Machine-learning estimates, not calculations

hexagonal LiPd(10-10)/tetragonal TiGa3(101) junction; estimated r2SCAN+rVV10; work of separation: 3 J/m²
P63/mmc ZrNi3(10-10) on Cmcm CrB(021); estimated r2SCAN+rVV10; work of separation: 5.47 J/m²